Calculated results with some random noise added

## α-quartz SiO2, single Si vacancy next to Li at an interstitial site
approximate HSE06 results
remark: the host may rearrange around v_Si–Li_i(+1); the host may rearrange around v_Si–Li_i(0)
ε(+1/0) referenced to the valence band edge: 2.3 eV

## bulk 2H-WSe2, N_Se-V_W complex
approximate HSE06 results
remark: N_Se–v_W(0) is lower with its parts further apart
E(0/-1) − E_VBM: 0.65 eV

## HfZrO4 (Pc), nearest-neighbor pair of an extra, interstitial H atom and a Ta atom occupying a Hf site, an ordered alloy
approximate HSE06 results
remark: some electrons of Ta_Hf–H_i(-5) may be the host's own; Ta_Hf–H_i(-5) may not be converged; some electrons of Ta_Hf–H_i(-6) may be the host's own; Ta_Hf–H_i(-6) may not be converged; the host may rearrange around Ta_Hf–H_i(-6)
transition level below conduction band (-5/-6): -0.12 eV

## BeO (P63mc), Cl in interstitial configuration with charge +1, wurtzite
approximate r2SCAN results
long-range migration barrier (within the (0 0 1) plane): 2 eV

## wurtzite AlN, Hf_Al-V_N complex
approximate HSE06 results
binding energy, neutral complex from neutral partners: 2.91 eV

## monoclinic HfO2, Sn on Hf's site next to interstitial O
approximate HSE06 results
stabilization energy of the pair in Sn_Hf(0) + O_i(+1) → Sn_Hf–O_i(+1): 0.1 eV

## wurtzite GaN (P63mc), nearest-neighbour configuration of one O atom in place of a host N atom and the B-on-Ga substitution
approximate HSE06 results
binding energy of the pair in charge state +1: 0.53 eV

## monoclinic ZrO2, substitutional calcium on the zirconium sublattice next to substitutional chlorine on the oxygen sublattice
approximate HSE06 results
position of the -1/-2 level above the VBM: 5.21 eV

## MgO (Fm-3m), migration of interstitial Ca, rock-salt, charge +2
approximate r2SCAN results
remark: r2SCAN's barrier changed by -0.37 eV from the smaller supercell to the larger, so it may not be converged in the cell's size; In r2SCAN a form with the displaced host atom further from the guest, or the host further rearranged, lies up to 0.2 eV below the lowest compact form
hopping barrier for long-range diffusion (in all three dimensions): 2.32 eV

## antiferrodistortive SrTiO3, Mg on Ti's site next to Sc on Ti's site
approximate HSE06 results
remark: sensitive to the host's soft mode; the perfect host can distort, which the reference lacks; Mg_Ti–Sc_Ti(-1) has rearranged away from the named sites; the host may rearrange around Mg_Ti–Sc_Ti(-1); the host may rearrange around Mg_Ti(0)
stabilization energy of the pair in Mg_Ti(0) + Sc_Ti(-1) → Mg_Ti–Sc_Ti(-1): 0.05 eV

## 4H-SiC, Cl occupying one C site and Ga occupying one Si site on neighbouring sites
approximate HSE06 results
0/-1 level relative to the VBM: 2.99 eV

## β-Si3N4, Al substituting for Si in the first coordination shell of the Al-on-Si substitution
approximate HSE06 results
complex binding energy for total charge -1: 0.04 eV

## alpha-Al2O3 (R-3c), C occupying one Al site adjacent to La substituting for Al
approximate HSE06 results
transition level above valence band (0/-1): 4.97 eV

## rutile SnO2, C_O substitution
approximate HSE06 results
remark: C_O(+4) may not be converged; the host may rearrange around C_O(+4)
+4/+2 charge-state transition energy above the VBM: 1.56 eV

## bulk hexagonal BN, Si-on-B substitution directly beside a single Si atom replacing B
approximate HSE06 results
pair binding energy at total charge +2: -0.21 eV

## rhombohedral LaAlO3, Ca on La's site next to N on O's site
approximate HSE06 results
pair binding energy (Ca_La(-1) + N_O(-1) → Ca_La–N_O(-2)): -0.53 eV